Estimated by a model fitted to DFT

1. NbN(10-11) [P-6m2]/SnSb2Te4(0001) [R-3m]: ML-r2SCAN+rVV10 (remark: this method failed a lab check: work of separation) W_sep 1.79 J/m2
2. K(110) coating on paratellurite-structured TeO2(101): ML-r2SCAN+rVV10 (remark: this method failed a lab check: a work of adhesion's change between two substrates) W_sep 1.05 J/m2
3. ScAs(100) [Fm-3m]/CdCN2(01-12) [R-3m]: ML-r2SCAN+rVV10 (remark: this method failed a lab check: work of separation) W_sep 0.87 J/m2
4. P63/mcm Ti5Si3(10-10) on P4/mmm MnIr(112): ML-r2SCAN+rVV10 W_sep 4.66 J/m2
5. I41/amd Mg2NF(001) on Pm-3m Ca3PN(100): ML-r2SCAN+rVV10 W_sep 0.82 J/m2
6. Fd-3m C(111) on R-3m RbSmSe2(0001): ML-r2SCAN+rVV10 W_sep 0.57 J/m2
7. Pm-3m FeNi3(111) on P4/mmm TiAl(101): ML-r2SCAN+rVV10 W_sep 4.6 J/m2
8. ZnS(111)B [F-43m]/BN(0001) [P6_3/mmc]: ML-r2SCAN+rVV10 W_sep 0.36 J/m2
9. BaO(100) [Fm-3m]/TlBiTe2(0001) [R-3m]: ML-r2SCAN+rVV10 W_sep 0.31 J/m2
10. Ni5Ge3(110) [C2]/Ag3AsS4(110) [Pmn2_1]: ML-r2SCAN+rVV10 (remark: this method failed a lab check: work of separation) W_sep 1.65 J/m2
11. P63/mmc Ti2InN(10-10) on F-43m HfPdSn(110): ML-r2SCAN+rVV10 (remark: this method failed a lab check: work of separation) W_sep 1.78 J/m2
12. ZnSb(100) [Pbca]/KMgF3(100) [Pm-3m]: ML-r2SCAN+rVV10 W_sep 0.21 J/m2
13. RuSi(110) [P2_13]/CuGaSe2(110) [I-42d]: ML-r2SCAN+rVV10 W_sep 1.34 J/m2
14. Ga(010) coating on Ti-ended 211 MAX-structured Ti2AlC(0001): ML-r2SCAN+rVV10 (remark: this method has passed no lab check, and failed one on pairs that react) W_sep 3.79 J/m2
15. LaMg(111) [Pm-3m]/AlF3(0001) [R-3c]: ML-r2SCAN+rVV10 (remark: this method failed a lab check: work of separation) W_sep 1.63 J/m2
16. WS2(0001) [P6_3/mmc]/RbSmO2(0001) [R-3m]: ML-r2SCAN+rVV10 W_sep 0.27 J/m2